Q: What does ML-HSE06+SOC give for CdTe/Cd$_{0.875}$Mg$_{0.125}$Se$_{0.25}$Te$_{0.75}$ on a (110) CdTe substrate (remark: this method failed a lab check)?
A: The valence band offset E$_{v}$(first layer) − E$_{v}$(second layer) is 0.1 eV.

Q: What does ML-r²SCAN give for OsBi4 (space group C2/m)?
A: The predicted bandgap is 0.0 eV.

Q: What does ML-r²SCAN give for Ca2ScAl2BiO8 (space group I-4m2) (remark: without LO-TO splitting)?
A: The maximum zone-center phonon frequency (no LO-TO splitting) is 807 1/cm.

Task: estimate the ML-r2SCAN+rVV10 result for orthorhombic LaLi (space group Imma).
Answer: predicted bandgap 0.0 eV

Task: estimate the ML-HSE result for a monoclinic As$_{2}$S$_{3}$(010) slab (space group P2$_{1}$/c) (from the bulk band edges).
Answer: valence band maximum below the vacuum level 6.3 eV

Task: estimate the ML-r²SCAN result for Fe3IrN (space group I4/mmm).
Answer: predicted bandgap 0.0 eV

Task: estimate the ML-r²SCAN result for cubic Be$_{3}$ZnO$_{4}$ (space group P$\bar{4}$3m).
Answer: electronic dielectric permittivity ε$_{el}$ (r2SCAN meta-GGA) 3.2

Task: estimate the ML-r²SCAN result for cubic Ge$_{9}$Mo$_{3}$Ir$_{2}$Pt$_{4}$ (space group P$\bar{4}$3n).
Answer: predicted bandgap 0.0 eV

Task: estimate the ML-r2SCAN+rVV10 result for rhombohedral Zr$_{3}$MgSeO$_{11}$ (space group R3m).
Answer: isotopically pure average lattice thermal conductivity at 300 K (r2SCAN, BTE) 4 W/m-K

Task: estimate the ML-r²SCAN result for MgIn3 (space group Cmce).
Answer: predicted bandgap 0.0 eV

Q: What does ML-r2SCAN+rVV10 with HSE06 band edges give for Fd-3m MgAl2O4(100) on P63/mmc BaAgSb(10-10)?
A: The valence band offset E$_{v}$(film) − E$_{v}$(substrate) is -5.1 eV.

Task: estimate the ML-r2SCAN+rVV10 with HSE06 band edges result for a Pb (111) contact to ML MoTe$_{2}$ (remark: this method failed a lab check).
Answer: E$_{c}$ − E$_{F}$ at the interface 0.4 eV

Q: What does ML-r2SCAN, quasi-harmonic to first order give for monoclinic BeCN$_{2}$ (space group P2$_{1}$/c)?
A: The direction-averaged linear expansion coefficient α$_{L}$(300 K) computed with the r2SCAN functional is 6 ppm/K.

Task: estimate the ML-HSE result for triclinic IrTcTl$_{2}$Mg$_{2}$O$_{9}$ (space group P$\bar{1}$).
Answer: predicted bandgap 0.5 eV

Task: estimate the ML-r²SCAN result for LaRh3Cu2 (space group P6/mmm).
Answer: bulk resistivity at room temperature 31 μΩ·cm

Q: What does ML-r2SCAN with HSE06 band edges give for ZrAl$_{3}$/GaAs (001) (remark: this method failed a lab check)?
A: The E$_{c}$ − E$_{F}$ at the interface is 0.5 eV.

Q: What does ML-r2SCAN+rVV10 with HSE06 band edges give for a ZrN (100) contact to ML arsenene (remark: this method failed a lab check)?
A: The E$_{c}$ − E$_{F}$ at the interface is 0.3 eV.

Q: What does ML-HSE06 on a learned potential's paths give for Te migration by the interstitial mechanism in BaY2ZnTe5 (space group I4/mcm) (path: the easiest)?
A: The migration barrier E$_{m}$ is 0.2 eV.

Q: What does ML-HSE06+SOC give for Al0.9375Ga0.0625As0.1875Sb0.8125/In0.375Al0.625Sb on InP(001) (remark: this method failed a lab check)?
A: The conduction band offset E$_{c}$(second layer) − E$_{c}$(first layer) is -0.1 eV.

Task: estimate the ML-r2SCAN+rVV10 result for 2L-GaBr$_{3}$ (remark: this method failed a lab check).
Answer: reversible work of separation per unit interface area 0.17 J/m2

Q: What does ML-r²SCAN give for orthorhombic AlZnCsF$_{6}$ (space group Pnma)?
A: The G-modulus is 28 GPa.

Task: estimate the ML-r2SCAN+rVV10 result for Sn (100) grown on CoAl$_{2}$O$_{4}$ (111) (remark: this method failed a lab check).
Answer: work of separation (WoS) 1.0 J/m2

Task: estimate the ML-r2SCAN+rVV10 result for the (110) surface of HgCl2 (space group Ibam).
Answer: valence band maximum below the vacuum level 7.8 eV

Task: estimate the ML-r2SCAN+rVV10 with HSE06 band edges result for Na (110) in contact with bixbyite-type In$_{2}$O$_{3}$ (110).
Answer: E$_{c}$ − E$_{F}$ at the interface -0.5 eV

Q: What does ML-r2SCANh give for orthorhombic TiHf$_{2}$O$_{6}$ (space group Pbcn)?
A: The predicted bandgap is 4.8 eV.

Task: estimate the ML-r²SCAN result for non-crystalline P$_{0.39}$Si$_{0.37}$Nb$_{0.24}$O$_{2.315}$ (remark: a learned potential made the glass).
Answer: static dielectric constant ε$_{0}$ 7.0

Task: estimate the ML-r2SCAN+rVV10 result for non-crystalline Ag$_{22}$Se$_{56}$Sn$_{22}$ (remark: a learned potential made the glass).
Answer: gravimetric density 6.1 g/cm^3

Q: What does ML-r²SCAN give for trigonal In$_{2}$Fe$_{4}$O$_{9}$ (space group P$\bar{3}$c1)?
A: The ion-clamped dielectric constant is 6.0.

Task: estimate the ML-r²SCAN result for Zn5Nd4Pb(BO3)6 (space group Cm).
Answer: G-modulus 45 GPa

Q: What does ML-r²SCAN give for orthorhombic Ta$_{8}$BaO$_{14}$ (space group Pbam)?
A: The isotopically pure average lattice thermal conductivity at 300 K (r2SCAN, BTE) is 9 W/m-K.

Task: estimate the ML-r2SCAN+rVV10 with HSE06 band edges result for monoclinic ZrO$_{2}$ (110) with a CdO (100) overlayer.
Answer: valence band offset E$_{v}$(film) − E$_{v}$(substrate) 0.3 eV

Task: estimate the ML-r2SCAN+rVV10 with HSE06 band edges result for MgSe$_{2}$ (100) with a Sr$_{3}$P$_{4}$ (010) overlayer.
Answer: valence band offset E$_{v}$(film) − E$_{v}$(substrate) 0.9 eV